Estimated by a model fitted to DFT

compound	case	method	remark	transition level above valence band (0/-1) [eV]
4H-SiC	nearest-neighbor pair of an extra, interstitial Li atom and Mg on the Si site	ML-HSE06	shallow levels aren't counted	0.68